Output of a DFT surrogate for real and hypothetical materials.

According to ML-r2SCAN with hybrid band edges, amorphous Hf0.5Y0.5O1.07N0.46 on a SiGe substrate (remark: a learned potential made the glass; this method failed a lab check) has an electron tunneling barrier of 1.58 eV.